Machine-learning estimates, not calculations

P on O's site next to Sc on Si's site in α-quartz SiO2 (P3221) was studied in surrogate HSE06 hybrid DFT, where its binding energy E_b (energy released on pairing) for Fermi level at the conduction band minimum equals -0.79 eV.